ML-HSE06+D3 gives orthorhombic SrYAuS3 in Cmcm an estimated E_gap of 2.5 eV.
ML-r2SCAN+rVV10 predicts that trigonal LaYAg2Sb4 in P3m1 has a formation energy per atom of -0.7 eV atom⁻¹.
ML-r2SCAN predicts that hexagonal Mg5In in P-62m has an estimated E_gap of 0.0 eV.
ML-r2SCAN+D3 gives amorphous SiSbTeSe (atomic ratio Si:Sb:Te:Se = 10:25:22:43) (remark: a learned potential made the glass) an estimated electronic gap not counting tail states of 1.5 eV.
ML-r2SCAN+rVV10 gives the gallium(010)/h-BN monolayer junction an unrelaxed work of separation W_sep of 0.2 J/m2.
ML-r2SCAN+rVV10 predicts that Fm-3m Pt(111) on Fm-3m PaN(110) (remark: this method failed a lab check) has a W_sep of 4.7 J/m2.
ML-r2SCAN gives monoclinic AlTaO4 in P2/c a r2SCAN-BTE orientationally averaged lattice thermal conductivity at room temperature in the isotopically pure limit of 12 W/m-K.
ML-r2SCAN gives a (011) slab of monoclinic MnCo6 in P21/m a work function of 4.3 eV.